According to ML-r2SCAN with HSE06's shift, WO3-Nb2O5-TiO2 glass (26.6 mol% Nb2O5 and 8.9 mol% TiO2, balance WO3) (remark: a learned potential made the glass; this method failed a lab check) has a predicted Tauc gap of 4.0 eV. According to ML-r2SCAN, Ga0.83Si0.17OxNy glass (N/(N+O) = 0.09) (remark: a learned potential made the glass) has a predicted gap with tail states of 2.9 eV. According to ML-r2SCAN, Bi2GeO5 (Pnma, orthorhombic) (remark: without LO-TO splitting) has a highest zone-center phonon frequency of 805 cm-1. According to ML-r2SCAN, the (010) facet of yttrium molybdenum nitride Y3MoN5 (C2/m, monoclinic) has an ionization energy of 3.6 eV. At the ML-r2SCAN level, P2Re2Si (P-4c2, tetragonal) shows a hole mass of 0.7 m_e. According to ML-r2SCAN, a Zr6FeAl2/GaAs(001) Schottky contact has an interface energy of -0.5 J/m². At the ML-r2SCAN and HSE06 level, the lanthanum cerium titanium oxide La3CeTiO9 (P6_3mc, hexagonal) shows an electronic permittivity of 4.5. At the ML-r2SCAN level, an isolated Ga impurity in fcc metallic silver shows a heat of solution from its element of 0.0 eV. According to ML-r2SCAN+rVV10, amorphous Y57Si33Zr10 oxide (remark: a learned potential made the glass) has a Young's modulus of 104 GPa. According to ML-r2SCAN, InMg2O6Sb (R3, rhombohedral) (for T = 300 K) has an isotopically pure lattice thermal conductivity of 12 W/(m K). According to ML-r2SCAN and HSE06, B4EuGa3O12 (C2, monoclinic) has a static dielectric constant of 12. According to ML-r2SCAN, LuNa (Cmcm) has a bulk modulus of 22 GPa. According to ML-HSE06 with spin-orbit coupling, SiTe2Zr (Cm, monoclinic) has a predicted band gap of 0.0 eV. At the ML-r2SCAN level, amorphous W50H50 at 2.048 g/cm³ (remark: a learned potential made the glass) shows a static dielectric constant of 14. At the ML-HSE06 + SOC level, a Si1−xGex (x = 0.875)/Si1−xGex (x = 0.5) heterostructure, pseudomorphic on Ge(110) (remark: this method failed a lab check) shows a hole barrier from the first layer into the second of 0.2 eV. At the ML-HSE06 level, the F3FeO7 (101) surface (Cmcm, orthorhombic) (from the bulk band edges) shows an ionization energy of 8.7 eV. At the ML-r2SCAN level, the barium magnesium zirconium oxide Ba7MgZr7O22 (Pmma, orthorhombic) shows a mean electron effective mass of 0.7 m_e. At the ML-r2SCAN+rVV10 with HSE06 band edges level, P63/mmc GaS(0001) on Cmc21 Si2N2O(110) shows a valence offset (film less substrate) of 0.7 eV. According to ML-RPBE, the (111) facet of elemental iron (Fe) (Fm-3m, cubic) has an adsorption energy of O by RPBE of -0.8 eV. At the ML-r2SCAN level, AgB3Be3F4Mg3O9 (R3m, rhombohedral) (for T = 300 K) shows an isotopically pure lattice thermal conductivity of 5 W/(m K). At the ML-r2SCAN level, Ti2W3 (R-3m) shows a shear modulus of 79 GPa. According to ML-r2SCAN+rVV10, the silver mercury iron selenide AgHg2FeSe4 (I-42m, tetragonal) (remark: without LO-TO splitting) has a highest zone-center phonon frequency of 244 cm-1. At the ML-r2SCAN+rVV10 level, Pbcn Mo2C(010) on P21/c SrBiO3(010) (remark: this method failed a lab check) shows a work of separation of 3.6 J/m². According to ML-r2SCAN, Na2CePaTe4 (P2/m) has a phonon-limited resistivity at 300 K of 118 μΩ cm. According to ML-r2SCAN with HSE06's shift, Sc2O3-Bi2O3-Ta2O5 glass (21 mol% Bi2O3 and 6 mol% Ta2O5, balance Sc2O3) (remark: a learned potential made the glass; this method failed a lab check) has a predicted Tauc gap of 4.0 eV. According to ML-r2SCAN, the magnesium iridium fluoride MgIrF6 (R-3, rhombohedral) (remark: without LO-TO splitting) has a highest zone-center phonon frequency of 637 cm-1. At the ML-r2SCAN+rVV10 level, AsTe2 (P2_1, monoclinic) shows a shear modulus of 11 GPa. At the ML model of a dielectric-dependent hybrid + SOC level, a KTaxSb1−xO3 (x = 0.5)/PbHfxGe1−xO3 (x = 0.25) heterostructure, pseudomorphic on BaZr0.5Sn0.5O3(001) (remark: this method failed a lab check) shows a hole barrier from the first layer into the second of -0.9 eV. According to ML-r2SCAN, quasi-harmonic to first order, AlB2Fe2 MAB phase has a mean linear thermal expansion at 300 K by r2SCAN of 8 10⁻⁶/K. According to ML-r2SCAN, the strontium lead cadmium oxide SrPbCdO4 (Pmc2_1, orthorhombic) has a predicted band gap of 1.0 eV. According to ML-r2SCAN+rVV10 with HSE06 band edges, a RbHoO2(10-11)/CdTe(100) stack (remark: 4f levels left out) has a valence offset (film less substrate) of -1.6 eV. At the ML-HSE06 + SOC level, a Si0.375Ge0.5625Sn0.0625/Si1−xGex (x = 0.0625) heterostructure, pseudomorphic on Si0.75Ge0.25(001) (remark: this method failed a lab check) shows a hole barrier from the first layer into the second of 0.7 eV.